compound; space group; method; rms band velocity at the Fermi level [×10⁵ m/s]
Sr3Ca9FeBi3N12; P3; ML-r²SCAN; 1.56
YNiRh2Si2; I4/mmm; ML-r²SCAN; 4.79
La2MgAg4Ga3; P-4m2; ML-r²SCAN; 4.59
Hf6RuSb2; P-62m; ML-r²SCAN; 3.73
Hf2Pd9Bi; P4/mmm; ML-r²SCAN; 3.71
Ba3MgAg3; C2/m; ML-r²SCAN; 3.21
SrZnIn6Cu13; P42/mmc; ML-r²SCAN; 7.44
Ti2ReGa5; P4/mmm; ML-r²SCAN; 4.68